Estimated by a model fitted to DFT

W(111) (Im-3m)/cubic FeRh(110) interface
functional: ML-predicted r2SCAN+rVV10
work of separation: 4.75 J/m²

monoclinic GdNbO4(22-1)/trigonal AgScSe2(10-10) interface
functional: ML-predicted r2SCAN+rVV10
work of separation: 1.18 J/m²

rhombohedral InF3(0001)/trigonal SnS2(0001) interface
functional: ML-predicted r2SCAN+rVV10
work of separation: 0.23 J/m²

cubic MgO(100)/tetragonal GeO2(100) interface
functional: ML-predicted r2SCAN+rVV10
work of separation: 0.84 J/m²